Estimates, from a fitted model

For each compound: ML-estimated hardness [GPa]; ML-estimated enthalpy of formation ΔH_f [eV/atom]; ML-estimated melting point [K]; ML-estimated modulus of rigidity [gigapascals]; ML-estimated bulk modulus [GPa]
EuO6: 2.7 -1.11 615 14.7 28.6
Li2S4SiZn: 3.0 -1.22 1265 22.1 51
SmCuPbS3: 1.9 -1.24 1282 28.2 53
Gd2Ir2Pd4P: 5.3 -0.85 1691 53 161
Mn2Mo: 9 -0.05 1791 100 193
CrGeNi2: 3.6 -0.24 1390 40.4 167
BGaMn2: 7.7 -0.28 1383 89 143
AlMn2: 6.4 -0.20 1540 100 150
B2NdNiRh2: 12 -0.63 1786 86 197
Co1.63Se0.37Ge: 6.0 -0.26 1260 69 146
Ge0.09TePb0.91: 0.41 -0.34 1119 23.2 40.9
AlNaTi: 2.5 -0.15 1091 24.0 39.3
Ti0.75W0.25C: 34 -0.82 3221 216 279
FeIn3: 3.5 -0.02 954 47.4 72
CdCuHoLaS5: 3.0 -1.61 1508 32.3 72
Ti0.98Nb0.02C: 30 -0.97 3328 194 243
O4Sc2Tm: 10 -3.84 2304 91 180
CuEu: 1.0 -0.17 901 15.0 30.7
B6Mn3Pd20 (Fm-3m, #225): 5.2 -0.32 1411 58 185
Au7Yb2: 2.0 -0.55 1447 30.7 125
Ag0.86Ge0.14: 2.4 0.02 963 25.8 98
CoFePbPd: 2.6 -0.03 1149 32.7 133
CNb2Ru (P63/mmc, #194): 8 -0.46 2318 115 253
AlAsS4: 1.8 -0.58 926 11.7 18.8
Mo0.08O0.94W0.92: 16 -1.22 2032 111 277
tricobalt nitride: 7.2 0.03 1312 78 207
Pm-3m IrAu3: 1.7 0.20 1404 40.7 199
Fd-3m TlNi: 3.6 0.06 1093 42.6 97
CaZn13: 3.7 -0.16 946 47.1 77
Pt0.9As0.1 (Fm-3m, #225): 1.8 -0.04 1609 53 257
Ag2Nb2P2S11: 2.1 -0.57 1043 15.4 28.9
AuNbSmTiV (Im-3m, #229): 4.6 -0.28 1478 43.5 111